Estimates, from a fitted model

Columns: ML-estimated thermal conductivity [W m⁻¹ K⁻¹]; ML-estimated θ_D [kelvins]; ML-estimated T_m [kelvin]
Rb2Gd2WP8O27 | 2.28, 382, 1225
InN0.99C0.01 | 71, 391, 1650
cobalt tribromide | 1.28, 147, 503
Na3Ta2Nb3PdO15 | 1.86, 417, 1613
FeBiSeO | 1.64, 204, 1173
CsRb2AgBr4 | 0.376, 131, 731
YPdGe (#216) | 13.1, 304, 1781
FeIr2S4 (#12) | 6.1, 303, 1622
TbSn1.39Ge0.61 | 17.2, 247, 1352
Tm3InSnS7 | 0.82, 262, 1437
Li2ZrSeS6 | 1.71, 309, 1027
Nb0.7Ta0.3NO | 5.2, 550, 1985
MnCuS2 | 5.6, 267, 1226
AgAl5S8 | 2.33, 341, 1459
NbH5 | 16.0, 398, 481
BeGeMo3P8 | 6.6, 541, 1573
EuNd2Se4 | 1.13, 222, 1822
Er2Yb2Y2Si6O21 | 4.09, 500, 2173
Na2KAl3F12 | 3.31, 486, 1050
germanous chloride | 1.57, 184, 415
Ti2V3Te6 | 2.15, 225, 1516
BeSiP2 | 65, 657, 1990
Na3TlS2 | 1.24, 219, 941
KCeO2 | 3.00, 361, 2058